# Surrogate-model predictions for materials that may not exist (not first-principles results)

Crystal; Symmetry; Theory; Electronic part of the polarisability (α_el) [Å³ per formula unit]
La6Cl5O4F5; Pbam; ML-HSE06; 37.3
LaV(PO₄)₂; C2/m, #12; ML-HSE06; 15.3